# ML estimates for possibly hypothetical materials (not calculations)

Calculations on Ba4CaP3 (I4/mcm) with ML-r²SCAN yield a Debye temperature of 215 K. With ML-r2SCAN+SOC, we obtain for C12H19LaO3 (P-1) a valence spin splitting coefficient α of 0.0000 eV Å. Calculations on La8Mn3Ni12Sn5Bi12 (P-4m2) with ML-r²SCAN yield a lowest plasma frequency of 1.35 eV. With ML-r2SCAN+rVV10 with HSE06 band edges, we obtain for an orthorhombic SrHfO3 (001)/rock-salt KF (100) stack a conduction offset (film less substrate) of 0.62 eV.